None of the values below was calculated or measured; each is a machine-learned estimate of what the named method would yield. Some random noise has been added.

System: tetragonal SrTiO3 containing a single W interstitial and C substituting for O as nearest neighbours; functional: ML-HSE06; neutral-pair binding energy: 4.8 eV.
Modelling a single Al adatom with the As-on-Mo substitution as its nearest neighbour in monolayer MoSe2 with ML-HSE06, one finds that the defect-pair binding energy (all species neutral, positive for attraction) is 2.6 eV.
The defect binding energy (pair and separate parts all uncharged, positive means bound) for one Na atom in an interstitial position in the first coordination shell of the As-on-O substitution in crystalline InGaZnO4, with Ga and Zn ordered in rows, according to ML-HSE06, is 1.5 eV.
The ML-HSE06 data give the complex binding energy (sum of the two neutral formation energies minus that of the neutral pair) for a complex of substitutional Li on the Al site and interstitial Zn at nearest-neighbour separation in AlN (P63mc) as about 7.03 eV.
Our ML-HSE06 estimate of the pair binding energy for anatase TiO2 with a single Nb atom replacing Ti sitting right next to one Te atom in place of a host O atom (remark: all defects neutral) is about -0.55 eV.
Within the ML-HSE06 approximation, the pairing energy (isolated neutral defects minus neutral pair, positive if bound) for a complex of H at a site normally held by S and one Mn atom in place of a host Zn atom at nearest-neighbour separation in ZnS takes the value about 2.2 eV.
Entry for Au at an interstitial site and the Ga vacancy side by side in GaAs: ML-HSE06 defect-pair binding energy (all species neutral, positive for attraction) = 3.0 eV.
Applied to substitutional Mn on the Si site and substitutional P on the O site in adjacent positions in the HfSiO4 lattice (remark: all defects neutral), ML-HSE06 gives the binding energy as 3.1 eV.
For the B interstitial adjacent to La at a site normally held by Si in SiC (P63mc), the ML-HSE06 defect binding energy (pair and separate parts all uncharged, positive means bound) is about 2.84 eV.
If you need the pair dissociation energy (energy needed to split the neutral pair into isolated neutral defects) for zinc-blende ZnS containing the Cl_i defect and an interstitial Ag atom as nearest neighbours, ML-HSE06 gives about 3.46 eV.
Using ML-HSE06, we find that the association energy (energy released on pairing, with all species neutral) for substitutional H on the P site as a nearest neighbour of Hf substituting for In in InP (F-43m) is 1.4 eV.
The ML-HSE06 result for the neutral-pair binding energy (positive when the pair is more stable than its separate neutral parts) of a pair of adjacent defects in GaSb comprising one Na atom in place of a host Ga atom and a vacancy on the Ga sublattice is 1.2 eV.
For one Cr atom in place of a host Al atom next to a single Nb interstitial in Al2O3 (R-3c), the pair binding energy (neutral charge states, negative if unbound) expected from ML-HSE06 is about 3.9 eV.
The entry for the Pt interstitial as a nearest neighbour of the Li-on-Al substitution in AlN (remark: all defects neutral) records the ML-HSE06 binding energy as 6.3 eV.
Property: binding energy (separated minus paired, all defects neutral); system: ZnTe containing B at a site normally held by Zn and the Co-on-Zn substitution as nearest neighbours; ML-HSE06 value: 0.64 eV.
